interface between RuB2 and 6H-SiC(0001) by ML-r2SCAN with HSE06 band edges (remark: this method failed a lab check) => n-type SBH 1.32 eV